Estimated by a model fitted to DFT

compound & theory & remark & work of separation W$_{sep}$ [J m⁻²] \\
\hline
R-3m NaRhO2(10-14) on Pm-3m SrTiO3(100) & ML-predicted r2SCAN+rVV10 & - & 1.5 \\
trigonal Ge$_{2}$As$_{2}$Te$_{5}$(0001)/hexagonal CaAgP(10$\bar{1}$0) stack & ML-predicted r2SCAN+rVV10 & - & 0.9 \\
cubic ThN(111)/cubic Al(111) stack & ML-predicted r2SCAN+rVV10 & - & 3 \\
tetragonal RuO$_{2}$(110)/tetragonal CdZnTe$_{2}$(001) [zincblende (100)] stack & ML-predicted r2SCAN+rVV10 & this method failed a lab check: work of separation & 0.8 \\
tetragonal TaTe$_{4}$(110)/monoclinic MgV$_{2}$O$_{6}$(001) stack & ML-predicted r2SCAN+rVV10 & this method failed a lab check: work of separation & 0.3 \\
Pb(111) on LaOBr(001) (matlockite structure) & ML-predicted r2SCAN+rVV10 & this method failed a lab check: a work of adhesion's change between two substrates & 0.3 \\
Sb(0001) on a V$_{2}$C(110) substrate & ML-predicted r2SCAN+rVV10 & this method has passed no lab check, and failed one on pairs that react & 2 \\
cubic ZrRu(111)/hexagonal Zr$_{5}$Si$_{3}$(0001) stack & ML-predicted r2SCAN+rVV10 & - & 5 \\
hexagonal Mo$_{2}$GaC(0001)/hexagonal Ti$_{2}$GaC(0001) stack & ML-predicted r2SCAN+rVV10 & - & 5.8 \\
cubic Ta(110)/monoclinic Ca$_{3}$WO$_{6}$(010) stack & ML-predicted r2SCAN+rVV10 & this method failed a lab check: work of separation & 2.4 \\
cubic ScPt(111)/tetragonal In(001) stack & ML-predicted r2SCAN+rVV10 & - & 2.4 \\
Cmcm ScGe2(010) on Pnma LaFeO3(100) & ML-predicted r2SCAN+rVV10 & this method failed a lab check: work of separation & 1.9 \\